Predictions of a model fitted to DFT for possibly hypothetical materials (not simulated directly):

Calculations on a-Si0.57B0.36Zr0.07O1.82 with ML-r²SCAN+rVV10 (remark: a learned potential made the glass) yield a ρ of 2.28 g/cm³.

With ML-r²SCAN+rVV10, we obtain for (ZnO)0.438(SnO2)0.323(ZrO2)0.198(In2O3)0.042 glass (remark: a learned potential made the glass) a ρ of 6.07 g/cm³.

With ML-r²SCAN+rVV10, we obtain for (SiO2)0.788(La2O3)0.158(Al2O3)0.055 glass (remark: a learned potential made the glass) a ρ of 3.58 g/cm³.

Calculations on (TiO2)0.644(GeO2)0.244(Nb2O5)0.111 glass with ML-r²SCAN+rVV10 (remark: a learned potential made the glass) yield a ρ of 4.08 g/cm³.

With ML-r²SCAN+rVV10, we obtain for (ZnO)0.602(SnO2)0.323(Ga2O3)0.048(In2O3)0.027 glass (remark: a learned potential made the glass) a ρ of 6.07 g/cm³.

Calculations on (TiO2)0.57(SrO)0.226(Y2O3)0.075(HfO2)0.129 glass with ML-r²SCAN+rVV10 (remark: a learned potential made the glass) yield a ρ of 4.92 g/cm³.

Calculations on Ag4Ge9Sb19Se68 glass (at.%) with ML-r²SCAN+rVV10 (remark: a learned potential made the glass) yield a ρ of 4.93 g/cm³.

With ML-r²SCAN+rVV10, we obtain for Ge3Te91Se6 glass (at.%) (remark: a learned potential made the glass) a ρ of 5.65 g/cm³.

With ML-r²SCAN+rVV10, we obtain for amorphous In47Sn40Al13 oxide (remark: a learned potential made the glass) a ρ of 6.40 g/cm³.

Calculations on Hf0.78Mg0.22O0.746N0.689 glass with ML-r²SCAN+rVV10 (remark: a learned potential made the glass) yield a ρ of 8.93 g/cm³.

With ML-r²SCAN+rVV10, we obtain for Ge4Te51Se45 glass (at.%) (remark: a learned potential made the glass) a ρ of 5.14 g/cm³.

Calculations on Bi0.44B0.36Si0.2O0.718N0.588 glass with ML-r²SCAN+rVV10 (remark: a learned potential made the glass) yield a ρ of 5.63 g/cm³.

Calculations on La0.64B0.23K0.13O0.561N0.539 glass with ML-r²SCAN+rVV10 (remark: a learned potential made the glass) yield a ρ of 5.44 g/cm³.

With ML-r²SCAN+rVV10, we obtain for (Ta2O5)0.333(La2O3)0.175(HfO2)0.333(Nb2O5)0.158 glass (remark: a learned potential made the glass) a ρ of 7.12 g/cm³.

Calculations on (HfO2)0.398(TiO2)0.287(Al2O3)0.105(SiO2)0.21 glass with ML-r²SCAN+rVV10 (remark: a learned potential made the glass) yield a ρ of 5.59 g/cm³.

With ML-r²SCAN, we obtain for Zr55Al36Ca9 glass (at.%) (remark: a learned potential made the glass) a ρ of 4.77 g/cm³.